These calculated values have been blurred a little, so none is exact.

In the approximate r2SCAN meta-GGA description of the vacancy–Si complex (V_In–Si_Ga) in InGaZnO4 (indium gallium zinc oxide) (P2/m, monoclinic, long-range-ordered alloy) (remark: Si_Ga–v_In(+1) can rearrange into a lower defect; the host may rearrange around Si_Ga–v_In(+1); Si_Ga–v_In(0) can rearrange into a lower defect; Si_Ga–v_In can rearrange into a lower defect), the metastable (1+/0) defect level above the top of the valence band is 0.04 eV.
We report the approximate r2SCAN meta-GGA metastable (2-/3-) defect level above the top of the valence band for Ge on Y's site next to a vacancy of Y in cubic Y2O3 (Ia-3) as 4.03 eV.
Approximate HSE06 hybrid DFT predicts the change in the band offsets of In0.5Al0.5As relative to In0.5Ga0.5As for P substituting for As at the In0.5Al0.5As/In0.5Ga0.5As(001) heterointerface (1.44 x 10^14 cm^-2) to be about -0.01 eV.
For a Σ5(310) grain boundary in Rh with B in hole 1, the approximate r2SCAN (VASP, on a learned potential's structure, coarse mesh) GB segregation energy E_seg per defect is -1.1 eV.
The interfacial segregation energy relative to bulk Si0.5Ge0.5 that approximate r2SCAN meta-GGA assigns to Li (interstitial) at the boundary between the Si0.5Ge0.5 layer and the underlying Ge(001) (0.78 x 10^14 cm^-2) (remark: the alloy is an ordered stand-in) is about 0.08 eV.
For the O–Cl complex (O_i–Cl_O) in α-aluminum(III) oxide (remark: at or just beyond a band edge in HSE06), we find the approximate PBE0 (1-/3-) defect level above the top of the valence band to be about 9.0 eV.
Approximate r2SCAN+rVV10 with HSE06 band edges puts the E_v(Si3N4) - E_v(Ba3P14) for P31c Si3N4(10-10) on P21/c Ba3P14(10-1) at 0.0 eV.
Using approximate r2SCAN+rVV10 with HSE06 band edges, we find that the n-type Schottky barrier for a hexagonal Sc5Si3(0001) contact to indium monoselenide (0001) [P63/mmc] (remark: this method failed a lab check: a barrier's change between two metals on one substrate) is about 0.73 eV.
